Formula, Symmetry, System, Functional, Remark, Result
"NaTaxSb1−xO3 (x = 0.25)/SrTiO3, pseudomorphic on SrTiO3(001)", -, -, an ML model of a dielectric-dependent hybrid with spin–orbit coupling, this method failed a lab check, Ev(first layer) - Ev(second layer) -1.01 eV
Sr6Li6Th3As2P10, P212121, -, ML-DFT (r2SCAN), -, "average lattice thermal conductivity κL at 300 K without isotope scattering (Boltzmann transport equation, r2SCAN) 2.11 W/m·K"
AgZnAlO3, P21/m, -, ML-hybrid DFT (HSE06), -, high-frequency dielectric constant ε∞ 4.19
P63/mmc Ti2GaN(0001) on C2/m Gd2Si2O7(110), -, -, ML-r²SCAN+rVV10 with HSE06 band edges, this method failed a lab check; 4f levels left out, n-type SBH 1.40 eV
monoclinic LiMg2Al2VO8, C2, -, ML-r²SCAN+U and HSE06, -, low-frequency dielectric constant 12.4
ML h-BN supported on Ir(110), -, -, ML-r²SCAN+rVV10, -, work per unit area to rigidly separate the interface 1.02 J/m²
cubic LaIn3, Pm-3m, -, ML-DFT (r2SCAN), -, predicted VBM–CBM gap 0.00 eV
tetragonal TiCoGa4Al, P4/mmm, -, ML-DFT (r2SCAN), -, predicted VBM–CBM gap 0.00 eV
orthorhombic BaSn4Bi, Immm, -, ML-DFT (r2SCAN), -, ΔHf -0.27 eV atom⁻¹
monoclinic FrTlGa2Cl8, C2/m, -, ML-r²SCAN+rVV10, -, CBM effective mass 1.00 m0
orthorhombic NaLi2Zr6Ga3N12, Cmcm, (001) surface plane, ML-r²SCAN+rVV10, -, VBM depth below vacuum 3.79 eV
AlBe on an a-HfO2 substrate, -, -, ML-DFT (r2SCAN), a learned potential made the glass, unrelaxed Wad 2.55 J/m²